Learned estimates of DFT results (not simulated directly):

We ran ML-r2SCAN+U on calcium nickel oxide (CaNiO2) (C2/m) and found that its formation energy is -2.20 eV per atom. When I4/mmm Pr2O2Te(102) on I41/amd ScVO4(110) is calculated with ML-r2SCAN+rVV10 with HSE06 band edges (remark: 4f levels left out), the valence offset (film less substrate) is 3.74 eV. When amorphous La78Ti10W8Ge4 oxide is calculated with ML-r2SCAN+rVV10 (remark: a learned potential made the glass), the Young's modulus is 80 GPa. We ran ML-r2SCAN+rVV10 on the VTe2–1L ZrS3 interface and found that its unrelaxed work of separation is 0.30 J/m². We ran ML-r2SCAN+rVV10 on AlInAs2(001) [zincblende (100)]/RbNdSe2(0001) (remark: this method failed a lab check) and found that its work of separation is 0.47 J/m². When iron aluminum titanium oxide (FeAlTiO5) (Cmc2_1) (evaluated at temperature T = 300 K) is calculated with ML-r2SCAN+U, the isotopically pure lattice thermal conductivity is 10.7 W/(m K). When a sulfur-for-aluminum substitution (SAl) in calcium aluminum tantalum oxide (CaAlTaO5) (C2/c) is calculated with ML-DD-RSH-CAM (remark: further charges may be stable), the transition level above valence band (+1/0) is 5.58 eV. When a tantalum-for-aluminum substitution (TaAl) in Sr2AlGeP (P2_1/m) (in the growth regime where the defect forms most readily) is calculated with ML-r2SCAN+rVV10 with HSE06 band edges (remark: further charges may be stable), the formation energy with Fermi level in mid gap is 2.42 eV. We ran ML-r2SCAN with HSE06 band edges on diamond(110) covered by TiNi3 (remark: this method failed a lab check) and found that its electron barrier is 4.39 eV. When C18H19ClO2 (P2_1) is calculated with ML-r2SCAN+rVV10, the estimated band gap is 3.47 eV. We ran ML-r2SCAN with hybrid band edges on amorphous V0.8Zr0.2O2.4 on GaN (remark: a learned potential made the glass; this method failed a lab check) and found that its electron barrier is 0.74 eV. When copper gold antimonide (Cu12Au3Sb) (P4/mmm) is calculated with ML-HSE06, the estimated band gap is 0.00 eV. When the (001) surface of zinc rhenium oxide (Zn4Re2O9) (C2/c) (from the bulk band edges) is calculated with ML-r2SCAN+U, the ionization energy is 5.04 eV. When intermetallic SrLaPd4Zn2 (R-3m) is calculated with ML-r2SCAN, the plasma frequency is 4.60 eV. We ran ML-r2SCAN+rVV10 on amorphous Ti58Ga42 oxide (remark: a learned potential made the glass) and found that its Young's modulus is 117 GPa. When melt-quenched amorphous S7Si82Te11 is calculated with ML-r2SCAN+rVV10 (remark: a learned potential made the glass), the formation energy is 0.10 eV/atom.